Surrogate-model predictions

* CuAu(101) on MgWO4(010) (wolframite structure): estimated r2SCAN+rVV10 (remark: this method failed a lab check: a work of adhesion's change between two substrates) separation work 0.64 J/m^2
* c-BN(100) with a vacancy-ordered double perovskite Cs$_{2}$ZrCl$_{6}$(110) overlayer: estimated r2SCAN+rVV10 ideal work of separation (W$_{sep}$) 0.3 J/m^2
* tetragonal TaO$_{2}$(110) with a cubic Fe(110) overlayer: estimated r2SCAN+rVV10 ideal work of separation (W$_{sep}$) 2.31 J/m^2
* rutile RuO$_{2}$(110) with a cubic AuZn(110) overlayer: estimated r2SCAN+rVV10 ideal work of separation (W$_{sep}$) 1.82 J/m^2
* trigonal HfS$_{2}$(0001) with an orthorhombic BaCO$_{3}$(001) overlayer: estimated r2SCAN+rVV10 ideal work of separation (W$_{sep}$) 0.28 J/m^2
* monoclinic Pt$_{6}$Si$_{5}$(001) with a cubic LaPd$_{3}$(110) overlayer: estimated r2SCAN+rVV10 ideal work of separation (W$_{sep}$) 3.42 J/m^2
* P6/mmm LaCu2(0001) on Pm-3m CuAu3(111): estimated r2SCAN+rVV10 ideal work of separation (W$_{sep}$) 2.57 J/m^2
* C2/m Ni3Sn4(001) on Fm-3m SnF3(100): estimated r2SCAN+rVV10 (remark: this method failed a lab check: work of separation) ideal work of separation (W$_{sep}$) 0.45 J/m^2
* I4/mcm Cr5B3(001) on I4/mmm Sr4P2O(001): estimated r2SCAN+rVV10 (remark: this method failed a lab check: work of separation) ideal work of separation (W$_{sep}$) 1.99 J/m^2
* ferroelectric orthorhombic ZrO$_{2}$(100) with a cubic Cs$_{2}$SnCl$_{6}$(100) overlayer: estimated r2SCAN+rVV10 ideal work of separation (W$_{sep}$) 0.29 J/m^2
* cubic NaBr(100) with a rhombohedral Ba$_{2}$NF(10-14) overlayer: estimated r2SCAN+rVV10 ideal work of separation (W$_{sep}$) 0.54 J/m^2
* cubic BaF$_{2}$(111) with a hexagonal Ta$_{2}$GaC(0001) overlayer: estimated r2SCAN+rVV10 (remark: this method failed a lab check: work of separation) ideal work of separation (W$_{sep}$) 0.82 J/m^2
* I4/mmm NbGa3(101) on P-3m1 PtSe2(0001): estimated r2SCAN+rVV10 ideal work of separation (W$_{sep}$) 1.13 J/m^2
* hexagonal SrP(10-10) with a cubic BaNbO$_{3}$(110) overlayer: estimated r2SCAN+rVV10 (remark: this method failed a lab check: work of separation) ideal work of separation (W$_{sep}$) 1.51 J/m^2
* WC-type ZrTe(11-20) with an orthorhombic AuSn$_{4}$(010) overlayer: estimated r2SCAN+rVV10 ideal work of separation (W$_{sep}$) 1.15 J/m^2
* trigonal CaMg$_{2}$As$_{2}$(0001) with a monoclinic YNbO$_{4}$(010) overlayer: estimated r2SCAN+rVV10 ideal work of separation (W$_{sep}$) 0.75 J/m^2
* cubic Cs$_{2}$PbCl$_{6}$(111) with a rhombohedral SbI$_{3}$(0001) overlayer: estimated r2SCAN+rVV10 ideal work of separation (W$_{sep}$) 0.19 J/m^2
* Ta(110) on a TiSi-terminated Mn5Si3-structured Ti$_{5}$Si$_{3}$(0001) substrate: estimated r2SCAN+rVV10 (remark: this method has passed no lab check, and failed one on pairs that react) separation work 4.24 J/m^2
* rock-salt TbAs(100) with a cubic NiMnSb(100) overlayer: estimated r2SCAN+rVV10 ideal work of separation (W$_{sep}$) 2.55 J/m^2
* P-43m Cu3NbS4(100) on R-3m NaYS2(10-14): estimated r2SCAN+rVV10 ideal work of separation (W$_{sep}$) 0.92 J/m^2
* C2/m Nb6C5(021) on Fm-3m Rh(100): estimated r2SCAN+rVV10 ideal work of separation (W$_{sep}$) 4.2 J/m^2
* rhombohedral RbHoO$_{2}$(10-14) with an orthorhombic Pt$_{3}$Ge$_{2}$(101) overlayer: estimated r2SCAN+rVV10 (remark: this method failed a lab check: work of separation) ideal work of separation (W$_{sep}$) 0.94 J/m^2
* trirutile Bi$_{2}$MgO$_{6}$(110) with a fluorite-type NiSi$_{2}$(110) overlayer: estimated r2SCAN+rVV10 (remark: this method failed a lab check: work of separation) ideal work of separation (W$_{sep}$) 3.26 J/m^2
* monoclinic HfSe$_{3}$(001) with a cubic ZrMo$_{2}$(111) overlayer: estimated r2SCAN+rVV10 (remark: this method failed a lab check: work of separation) ideal work of separation (W$_{sep}$) 2.71 J/m^2
* P6/mmm ZrB2(10-11) on C2/m Ga2O3(100): estimated r2SCAN+rVV10 (remark: this method failed a lab check: work of separation) ideal work of separation (W$_{sep}$) 1.16 J/m^2
* hcp Lu(0001) with a tetragonal CoPt(101) overlayer: estimated r2SCAN+rVV10 ideal work of separation (W$_{sep}$) 4.26 J/m^2
* rhombohedral SrCN$_{2}$(01-12) with a hexagonal MnTe(0001) overlayer: estimated r2SCAN+rVV10 ideal work of separation (W$_{sep}$) 0.31 J/m^2
* tetragonal BaAu$_{2}$O$_{4}$(110) with a fcc Ag(111) overlayer: estimated r2SCAN+rVV10 (remark: this method failed a lab check: work of separation) ideal work of separation (W$_{sep}$) 1.47 J/m^2
* hexagonal CdSe(11-20) with a rhombohedral RbDyO$_{2}$(10-14) overlayer: estimated r2SCAN+rVV10 ideal work of separation (W$_{sep}$) 0.62 J/m^2
* tetragonal AlInAs$_{2}$(100) [zincblende (110)] with a cubic InP(110) overlayer: estimated r2SCAN+rVV10 ideal work of separation (W$_{sep}$) 1.82 J/m^2
* Sc(0001) on B-ended MoB2(0001) (rhombohedral MoB2 structure): estimated r2SCAN+rVV10 (remark: this method has passed no lab check, and failed one on pairs that react) separation work 5.38 J/m^2
* cubic RbI(110) with a β-W(100) overlayer: estimated r2SCAN+rVV10 (remark: this method failed a lab check: work of separation) ideal work of separation (W$_{sep}$) 0.62 J/m^2